ML estimates for materials that may not exist:

Pu4Zn2Ni2GeO20 in Pmn21 by ML-r²SCAN+U → bulk modulus K 104 GPa
KH11C9N2O6 in R3 by ML-r²SCAN+rVV10 → bulk modulus K 18 GPa
Sr2Fe7Si2MoPd3 in Pm by ML-r²SCAN → bulk modulus K 97 GPa
Nb15In in Pm-3m by ML-r²SCAN → bulk modulus K 172 GPa
K5InTe4 in #14 by ML-r²SCAN+rVV10 → bulk modulus K 14 GPa
Mn4PC2N in #51 by ML-r²SCAN → bulk modulus K 152 GPa
BAlS3 in #9 by ML-r²SCAN → bulk modulus K 47 GPa
Cu2CdSiS4 in Pmn21 by ML-r²SCAN → bulk modulus K 79 GPa
As7IrO12 in #177 by ML-r²SCAN+rVV10 → bulk modulus K 25 GPa
Ta3MnZn2C in F-43m by ML-r²SCAN → bulk modulus K 191 GPa
Ni9Ir2Ag in #164 by ML-r²SCAN → bulk modulus K 216 GPa
CsNaCaI4 in #62 by ML-r²SCAN → bulk modulus K 12 GPa
Tb2Ni2InSb in #122 by ML-r²SCAN → bulk modulus K 93 GPa
TiIrZnAl in F-43m by ML-r²SCAN → bulk modulus K 185 GPa
Y4RhAg in F-43m by ML-r²SCAN+rVV10 → bulk modulus K 67 GPa
CaAl2SiO6 in #2 by ML-r²SCAN → bulk modulus K 142 GPa
MgFe3Cr8O16 in #115 by ML-r²SCAN+U → bulk modulus K 194 GPa
Ac14Hf2Si8Mo3Ru7 in #11 by ML-r²SCAN → bulk modulus K 63 GPa
Ta5Al in #65 by ML-r²SCAN → bulk modulus K 191 GPa
FeZrF7 in Cmme by ML-r²SCAN+U → bulk modulus K 101 GPa
La3Ga2 in #15 by ML-r²SCAN → bulk modulus K 44 GPa
MgTeS4 in #65 by ML-r²SCAN → bulk modulus K 44 GPa
TiMnGaCu3 in Pmmm by ML-r²SCAN → bulk modulus K 130 GPa
Mg2PtTi in P21/m by ML-r²SCAN → bulk modulus K 87 GPa